Learned estimates of DFT results (not first-principles results):

Mg$_{4}$WZn$_{3}$ in P4/mmm; ML-DFT (r2SCAN); elastic stiffness constant C$_{33}$ 89 GPa
SrCa3Sn2 in P32; ML-DFT (r2SCAN); elastic stiffness constant C$_{33}$ 59 GPa
LuO$_{6}$Rh$_{2}$ in R3m; ML-r2SCAN+U; elastic stiffness constant C$_{33}$ 192 GPa
GdO$_{9}$Rb$_{3}$Se$_{3}$ in Ama2; ML-r2SCAN and HSE06; elastic stiffness constant C$_{33}$ 58 GPa
CrK$_{2}$O$_{16}$S$_{3}$Sr$_{6}$ in P4/mbm; ML-r2SCAN+U; elastic stiffness constant C$_{33}$ 137 GPa
BScTi$_{4}$ in P4/mmm; ML-DFT (r2SCAN); elastic stiffness constant C$_{33}$ 147 GPa
YPdPt2Ga2 in P-3m1; ML-DFT (r2SCAN); elastic stiffness constant C$_{33}$ 144 GPa
Al$_{3}$GeRuScSnY$_{2}$ in P1; ML-DFT (r2SCAN); elastic stiffness constant C$_{33}$ 167 GPa
FeTi$_{5}$Zn$_{2}$ in I4/mmm; ML-DFT (r2SCAN); elastic stiffness constant C$_{33}$ 155 GPa
TbHf2B2 in I4/mmm; ML-DFT (r2SCAN); elastic stiffness constant C$_{33}$ 186 GPa
B$_{5}$CuW$_{2}$ in P$\bar{4}$m2; ML-DFT (r2SCAN); elastic stiffness constant C$_{33}$ 534 GPa
Ca$_{2}$MnV$_{5}$WZr$_{2}$ in Amm2; ML-DFT (r2SCAN); elastic stiffness constant C$_{33}$ 108 GPa
CaGa$_{2}$Y$_{2}$ in Cmcm; ML-DFT (r2SCAN); elastic stiffness constant C$_{33}$ 86 GPa
CaNi$_{8}$Pt$_{8}$Sb$_{4}$Sr in Immm; ML-DFT (r2SCAN); elastic stiffness constant C$_{33}$ 224 GPa
O$_{2}$V$_{6}$W$_{3}$ in Cm; ML-DFT (r2SCAN); elastic stiffness constant C$_{33}$ 378 GPa
RuTe$_{4}$Zn$_{2}$ in C2/m; ML-DFT (r2SCAN); elastic stiffness constant C$_{33}$ 82 GPa
Bi$_{2}$LaScSe$_{5}$ in R$\bar{3}$m; ML-r2SCAN+rVV10; elastic stiffness constant C$_{33}$ 45 GPa
Cl$_{6}$Hg$_{4}$O in P6$_{3}$mc; ML-DFT (r2SCAN); elastic stiffness constant C$_{33}$ 49 GPa
Rh$_{5}$V$_{5}$W$_{2}$ in C2/m; ML-DFT (r2SCAN); elastic stiffness constant C$_{33}$ 377 GPa
Cr2PtSi3 in P63/mmc; ML-DFT (r2SCAN); elastic stiffness constant C$_{33}$ 349 GPa
Pt2CoGa8 in P4/mmm; ML-DFT (r2SCAN); elastic stiffness constant C$_{33}$ 182 GPa
Cu$_{3}$Se$_{3}$Y in R$\bar{3}$; ML-DFT (r2SCAN); elastic stiffness constant C$_{33}$ 116 GPa
Mo$_{4}$Pd$_{15}$Sb$_{6}$Ta$_{5}$ in P$\bar{6}$m2; ML-DFT (r2SCAN); elastic stiffness constant C$_{33}$ 261 GPa
BiHf$_{2}$P in P6$_{3}$/mmc; ML-DFT (r2SCAN); elastic stiffness constant C$_{33}$ 204 GPa
La$_{5}$N$_{6}$Sc in C2/m; ML-DFT (r2SCAN); elastic stiffness constant C$_{33}$ 233 GPa
HfMn$_{2}$Ru in Cc; ML-DFT (r2SCAN); elastic stiffness constant C$_{33}$ 226 GPa
CaFH$_{2}$Rb in P4/mmm; ML-DFT (r2SCAN); elastic stiffness constant C$_{33}$ 70 GPa
Zr8C3NTe4 in R-3m; ML-DFT (r2SCAN); elastic stiffness constant C$_{33}$ 250 GPa
EuGa$_{2}$H$_{2}$ in P$\bar{3}$m1; ML-DFT (r2SCAN); elastic stiffness constant C$_{33}$ 93 GPa
Se$_{2}$Te$_{3}$Y$_{6}$ in R$\bar{3}$m; ML-r2SCAN+rVV10; elastic stiffness constant C$_{33}$ 99 GPa
AlGe$_{4}$Ni$_{3}$ in Pm; ML-DFT (r2SCAN); elastic stiffness constant C$_{33}$ 205 GPa
Cu2RuAgSb2 in I-42d; ML-DFT (r2SCAN); elastic stiffness constant C$_{33}$ 162 GPa